Surrogate-model predictions

HfO2 in Pca21, Si migration by the interstitial mechanism, polar orthorhombic, charge -2 | ML-predicted r2SCAN | migration barrier 0.97 eV